At the ML-HSE06 with spin–orbit coupling level, In0.75Al0.25As/GaAs0.5Sb0.5 on InAs(001) (remark: this method failed a lab check) shows a valence band step from GaAs₀.₅Sb₀.₅ to In₀.₇₅Al₀.₂₅As of -0.5 eV.
According to ML-r²SCAN+rVV10, H₁₈C₁₉NO₇ (I4₁) has a hole effective mass mh* of 13 m_0.